Properties predicted by machine learning for real and hypothetical materials (not first-principles results)

K2TiCl6 (space group Fm-3m), at 300 K by ML-r2SCAN+rVV10 -> isotopically pure lattice thermal conductivity 0.68 W/(m K)
amorphous magnesium aluminum titanium oxide (Mg₀.₄₉Al₀.₄₅Ti₀.₀₆O₁.₂₈₅) by ML-r2SCAN (remark: a learned potential made the glass) -> estimated gap with tail states 3.49 eV
CdSSe (Se content 50%)/Al₀.₁₂₅Ga₀.₈₇₅As₀.₉₃₇₅Sb₀.₀₆₂₅ heterostructure, strained to In₀.₅Al₀.₅As (001) by ML-HSE06 with spin–orbit coupling (remark: this method failed a lab check) -> electron barrier from the first layer into the second 0.37 eV
Sr2CdH6 (space group P-3m1), (0001) surface by ML-r2SCAN -> surface energy 0.39 J/m²